Estimates, from a fitted model

ML-estimated shear wave velocity [m/s]
Be1 Sb1: 3088
Ca2.8Gd1.2Bi3: 1970
ScSe2: 2524
TiNiP: 4029
KH0.1F0.9: 2542
Fe1 Nb1 Zr1: 2508
NbS0.098N0.882: 4161
La3Al5O12: 3967